Surrogate-model predictions

Q: What does ML-predicted HSE06 give for the P–Li complex (P_Si–Liᵢ) in diamond cubic Si (Fd-3m) (remark: shallow levels aren't counted)?
A: The ε(2+/0) − Ev is 0.87 eV.

Q: What does ML-predicted r2SCAN give for vacancy-mediated Mn diffusion on the Al sublattice in corundum Al₂O₃ (-4 charge state)?
A: The migration barrier is 2.4 eV.